Estimates, from a fitted model

# ML-estimated volume per atom [Å³ per atom]
La2Fe3W3F24 14.9
YbAs<sub>0.95</sub>P<sub>0.05</sub> 23
Al1 Tb1 Zr1 24
Li2RbSi17 19.2
C6H5S2N2I (Pna21) 13.8
Ca1 Li2 Si2 Zn2 18.1
Pr<sub>0.2</sub>Y<sub>0.8</sub>SiAu 20
NbAgBr6 29
Bi2 Cu2 Ge4 O13 13.3
B9 O7 Ti2 Tm2 10.0
Br1 Ga3 Li4 O12 Si3 13.2
In<sub>0.75</sub>Si<sub>0.25</sub>Ni 15.3
Ag1 Pb1 S6 23
Na1 Ni1 O6 S1 Tm1 11.5
Fe1 I3 (Pmmn) 36
Rb2NiCuC6Br6 25
Al1 Cd1 F7 K2 14.5
O8 Ti1 W2 16.6
Cd2 Eu1 28
Na0.92Cs0.08Cl (Fm-3m) 24
Br2 H2 Mo1 O3 17.0
SbBr5Te2N2F6 24
Ge1 Li2 O8 W3 10.6
Br4 Cu1 H4 Rb2 Se2 (P4<sub>2</sub>/mnm) 24
TePH<sub>9</sub>C<sub>3</sub>OBr<sub>4</sub> 16.0
Ce2 Zr17 (R-3m) 24
Ag1 Cl9 Fe2 Li3 21
B4 Cr1 Sm1 10.2
Fe1 Ga3 Mg2 16.5
Dy1 K1 O12 V4 14.8
Lu3Mn6In15Ni10 17.5
Cs4 H4 O23 S2 W5 15.6